(La2O3)0.256(HfO2)0.496(Y2O3)0.128(Ta2O5)0.12 glass
functional: ML-r2SCAN+rVV10
remark: a learned potential made the glass
mass density (ρ): 7.42 g/cm^3

Si38As3Se59 glass (at.%)
functional: ML-r2SCAN+rVV10
remark: a learned potential made the glass
mass density (ρ): 3.24 g/cm^3

(In2O3)0.538(SiO2)0.246(ZnO)0.215 glass
functional: ML-r2SCAN+rVV10
remark: a learned potential made the glass
mass density (ρ): 6.05 g/cm^3

amorphous Ta71Al23Zr6 oxide
functional: ML-r2SCAN+rVV10
remark: a learned potential made the glass
mass density (ρ): 6.72 g/cm^3